Task: estimate the ML-HSE06 result for the indium vacancy in In3GaP4 (space group Cm, #8) (remark: further charges may be stable).
Answer: (+/0) thermodynamic transition level above the valence band edge 1.07 eV

Q: What does ML-r2SCAN give for NiSi/4H-SiC (000-1)?
A: The interfacial energy per unit area (γ_int) is 1.94 J/m^2.

Q: What does ML-r2SCAN and r2SCAN+rVV10 give for AgAlTe2 (space group P-4m2, #115)?
A: The static dielectric constant is 9.5.

Task: estimate the ML-r2SCAN result for the (010) surface of AgTaO3 (space group Cmcm) (from the bulk band edges).
Answer: valence band maximum below the vacuum level 5.59 eV

Q: What does ML-r2SCAN+rVV10 give for B10H16Cl3N5Os (space group C2/c)?
A: The effective hole mass is 12.7 m0.

Q: What does ML-PBEsol give for a TiAlGe(100) slab (space group P4/nmm, #129)?
A: The surface energy σ is 1.64 J/m^2.

Task: estimate the ML-r2SCAN with HSE06 band edges result for Ta2Co/6H-SiC (0001) (remark: this method failed a lab check).
Answer: n-type barrier height 0.93 eV

Q: What does ML-r2SCAN give for MgTiZn6Ni5Pd (space group Pm, #6)?
A: The G-modulus is 50 GPa.

Task: estimate the ML-HSE06 on a learned potential's paths result for interstitial selenium diffusion in GaAsSe (space group Pnma, #62) (path: the easiest).
Answer: diffusion energy barrier 0.53 eV

Task: estimate the ML-r2SCAN+rVV10 with HSE06 band edges result for monolayer GaS on ZrSiTe (remark: this method failed a lab check).
Answer: n-type barrier height 1.33 eV

Q: What does ML-r2SCAN+rVV10 give for glassy Ta0.94Zn0.06O2.41 (remark: a learned potential made the glass)?
A: The ρ is 7.48 g/cm^3.

Q: What does ML-HSE06 with spin–orbit coupling give for a Hg0.25Zn0.75S0.0625Te0.9375/Al0.25Ga0.75As0.125Sb0.875 heterostructure on a (001) GaSb substrate (remark: this method failed a lab check)?
A: The conduction-band edge of Al0.25Ga0.75As0.125Sb0.875 above that of Hg0.25Zn0.75S0.0625Te0.9375 is -0.01 eV.

Q: What does ML-r2SCAN with HSE06 band edges give for a promethium dopant on a tin site in Li2MgSnS4 (space group I-42m, #121) (remark: further charges may be stable; 4f levels left out)?
A: The (+/0) thermodynamic transition level above the valence band edge is 0.92 eV.

Q: What does ML-r2SCAN give for a Na3TlP4O12(100) slab (space group P-4m2, #115)?
A: The surface energy σ is 0.39 J/m^2.

Task: estimate the ML-r2SCAN+rVV10 result for Tl4I3Cl (space group Cmmm, #65).
Answer: effective hole mass 0.36 m0

Task: estimate the ML-r2SCAN result for a Li8MgNi(001) slab (space group P4/nmm, #129).
Answer: workfunction 2.91 eV

Q: What does ML-r2SCAN+U give for CdVO3 (space group Pnma, #62)?
A: The E_form is -2.03 eV/atom.

Task: estimate the ML-DD-r2SCANH with spin-orbit coupling result for La6Hf4Ti2S6O15 (space group P-1).
Answer: estimated band-gap energy 2.66 eV

Task: estimate the ML-r2SCAN+rVV10 result for C20H36N2O4 (space group P-1).
Answer: G-modulus 5.9 GPa

Q: What does ML-r2SCAN+rVV10 give for Pm-3m VIr3 (110) deposited on P-6m2 InSe (0001) (remark: this method failed a lab check)?
A: The ideal work of separation is 1.47 J/m^2.

Task: estimate the ML-r2SCAN result for TiCr2Fe6Co3C12 (space group R-3m).
Answer: bulk modulus K 271 GPa

Task: estimate the ML-r2SCAN+rVV10 result for P6/mmm La10Si8O3 (10-10) deposited on P3221 SiO2 (10-10), fit 2 (remark: this method failed a lab check).
Answer: ideal work of separation 2.67 J/m^2

Task: estimate the ML-r2SCAN result for La3Ru4Ga4 (space group I-43m).
Answer: E_form -0.54 eV/atom

Q: What does ML-HSE06 with spin–orbit coupling give for an AlGaAs (43.75% Al)/Al0.875Ga0.125As0.9375Sb0.0625 heterostructure on a (001) InP substrate (remark: this method failed a lab check)?
A: The valence-band edge of Al0.4375Ga0.5625As above that of Al0.875Ga0.125As0.9375Sb0.0625 is 0.18 eV.

Q: What does ML-r2SCAN+rVV10 give for glassy Si0.14C0.66N0.1O0.1 (ρ = 2.413 g/cm³) (remark: a learned potential made the glass)?
A: The energy of formation ΔE_f is -0.12 eV/atom.

Task: estimate the ML-r2SCAN+rVV10 result for a CuBi2O4(201) slab (space group C2/m, #12) (from the bulk band edges).
Answer: valence band maximum below the vacuum level 4.98 eV

Task: estimate the ML-r2SCAN with HSE06 band edges result for Zr3In/diamond (110) (remark: this method failed a lab check).
Answer: n-type barrier height 4.36 eV

Q: What does an ML model of a dielectric-dependent hybrid with spin–orbit coupling give for Sr0.5Pb0.5SnO3/PbZrO3 on SrHf0.75Ti0.25O3(001) (remark: this method failed a lab check)?
A: The valence-band edge of Sr0.5Pb0.5SnO3 above that of PbZrO3 is -0.39 eV.

Q: What does ML-r2SCAN+rVV10 give for amorphous Al23Si7.8Zr6.3O62.8 (remark: a learned potential made the glass)?
A: The ρ is 3.43 g/cm^3.

Task: estimate the ML-r2SCAN with hybrid band edges result for a-Nd0.6Hf0.4O1.24N0.31 deposited on 4H-SiC (remark: a learned potential made the glass; this method failed a lab check; 4f levels left out).
Answer: conduction-band edge of Nd0.6Hf0.4O1.24N0.31 above that of 4H-SiC 0.12 eV

Q: What does an ML model of a dielectric-dependent hybrid with spin–orbit coupling give for a β-Al0.5In0.5GaO3/β-AlGaO3 heterostructure on a (−201) β-Al1.25In0.5Ga0.25O3 substrate (remark: this method failed a lab check)?
A: The conduction-band edge of β-AlGaO3 above that of β-Al0.5In0.5GaO3 is 0.64 eV.

Task: estimate the ML-r2SCAN+rVV10 result for the (100) surface of CaGaP (space group P4/nmm).
Answer: workfunction 3.81 eV